{"formula": "CuZnSb", "sg": "F-43m", "case": "(331) facet", "xc": "ML-RPBE", "adsorption energy of OOH by RPBE [eV]": 3.46}
{"formula": "Y6Ti14Mn7Co9Sb15", "sg": "I4mm", "xc": "ML-HSE06", "estimated band gap [eV]": 0.00}
{"formula": "a-Co0.54Si0.46 (density 2.441 g/cm³)", "xc": "ML-r2SCAN+rVV10", "remark": "a learned potential made the glass", "formation energy [eV/atom]": -0.11}
{"formula": "1L-α-In2Se3 (octahedral In down)/TiC (100)", "xc": "ML-r2SCAN+rVV10 with HSE06 band edges", "remark": "this method failed a lab check", "electron barrier [eV]": -0.37}